Throughout this document, values are a machine-learned model's estimates of what the named functional would produce, not calculations or measurements. Some random noise has been added.

Next is the 1NN complex of the Y_W substitutional defect with substitutional Ta on the W site in bulk 2H-WS2, where ML-estimated HSE06 puts the binding energy (cost of moving the two defects far apart, all species neutral) at 0.4 eV.
As for a complex of substitutional Ba on the Ge site and an extra Ag atom between lattice sites at nearest-neighbour separation in SiGe, ordered as zinc blende (the real alloy is random), the association energy (energy released on pairing, with all species neutral) with ML-estimated HSE06 comes out at 2.4 eV.
The ML-estimated HSE06 prediction for the neutral complex binding energy of one Cr atom in an interstitial position next to the Zn_i defect in germanium is 1.1 eV.
Within the ML-estimated HSE06 approximation, the pair stabilization energy (energy saved by combining two neutral defects into a neutral complex) for the Fe interstitial immediately neighbouring Be substituting for Cu in cuprite Cu2O takes the value 1.7 eV.
The short answer is that the ML-estimated r2SCAN bulk-to-interface transfer energy (dopant energy at the best interface site minus that in the semiconductor) for the Cl interstitial at the boundary between SiGe(001) and a film of CaSi (CrB type) (remark: an idealized interface) is -4.4 eV.
ML-estimated HSE06 predicts the binding energy (energy released when two neutral defects form a neutral pair) for the nearest-neighbour pair of a single Si atom replacing Se and Ge substituting for Mo in monolayer MoSe2 to be 1.5 eV.
